Learned estimates of DFT results for materials that may not exist (not first-principles results)

We ran ML-r²SCAN on Cu2GeSeS2 [Cc] (temperature: 300) and found that its isotopically pure average lattice thermal conductivity at 300 K (r2SCAN, BTE) is 4.6 W/(m·K). When InP/Zn0.3125Cd0.1875Mg0.5S0.4375Se0.5625 on InP(001) is calculated with ML-HSE06 with spin–orbit coupling (remark: this method failed a lab check), the band offset CBM(second layer) − CBM(first layer) is 0.45 eV. We ran ML-r²SCAN on a RuZn₃ contact to O-terminated diamond (111) and found that its energy per unit interface area is -2.81 J/m^2. We ran ML-r²SCAN+D3 on amorphous Ge-Te-Si (39 at.% Te and 16 at.% Si, balance Ge) (remark: a learned potential made the glass) and found that its predicted E_gap (excl. tail states) is 1.09 eV. When the AlₓGa₁₋ₓAs (x = 0.3125)/AlₓGa₁₋ₓAs (x = 0.75) heterojunction (substrate: GaAs(001)) is calculated with ML-HSE06 with spin–orbit coupling (remark: this method failed a lab check), the band offset VBM(first layer) − VBM(second layer) is 0.26 eV. When Hf11SiTeS15 [I-42d] is calculated with ML-r²SCAN, the elastic shear modulus is 45.3 GPa. We ran ML-r²SCAN on hexagonal Ca₂Lu₃Ga₅S₁₄(202̄1) [P6₃/mmc] (from the bulk band edges) and found that its IP is 5.99 eV. We ran ML-r²SCAN+rVV10 on monoclinic Sr₂ZnSnAs [P2₁/m] and found that its predicted energy band gap is 0.00 eV.